Surrogate-model predictions

Task: estimate the surrogate r2SCAN+rVV10 result for Al3Sc(111) bonded to HfSiO4(100) (remark: this method failed a lab check: a work of adhesion's change between two substrates).
Answer: work of separation 1 J/m²

Task: estimate the surrogate r2SCAN+rVV10 result for P6/mmm La10Si8O3(10-10) on Imm2 Cu2GeTe3(121).
Answer: work of separation 1.9 J/m²

Task: estimate the surrogate r2SCAN+rVV10 result for Im-3m Fe(110) on P63/mmc Zr(10-10).
Answer: work of separation 4.1 J/m²

Q: What does surrogate r2SCAN+rVV10 give for a film of cubic Au(110) on tetragonal Nb3Si2(110)?
A: The work of separation is 3.6 J/m².